| Formula | Symmetry | System | Functional | Remark | Result |
|---|---|---|---|---|---|
| Pd$_{4}$Ag$_{3}$Ni$_{9}$Ta$_{2}$Mg$_{2}$ | P4mm, #99 | - | ML-r2SCAN meta-GGA | - | estimated electronic band gap 0.00 eV |
| Cu2CdSnSe2S2 | Fmm2 | Cu vacancy | ML-r2SCAN with HSE06 band edges | further charges may be stable | E(0/1−) - E$_{VBM}$ 0.02 eV |
| Zn$_{5}$Zr$_{4}$Cu | P4/mmm, #123 | - | ML-r2SCAN meta-GGA | - | estimated electronic band gap 0.00 eV |
| NiV$_{2}$Si (100) surface | F$\bar{4}$3m, #216 | - | ML-DFT (PBEsol) | - | vacuum work function 4.22 eV |
| ZnAlNOF6 | Imma | - | ML-r2SCAN+rVV10 | - | heat of formation -2.48 eV atom⁻¹ |
| In$_{2}$BaO$_{4}$ | Pna2$_{1}$, #33 | - | ML-r2SCAN meta-GGA | - | estimated electronic band gap 2.03 eV |
| Mg$_{7}$SiSnHg$_{7}$S$_{17}$ | I$\bar{4}$2d, #122 | - | ML-r2SCAN meta-GGA | - | electron band mass 0.269 m0 |
| HfS$_{2}$ (hafnium disulfide) | P$\bar{3}$m1, #164 | S diffusing interstitially, path: the easiest | ML-HSE06 on a learned potential's paths | - | migration energy 0.74 eV |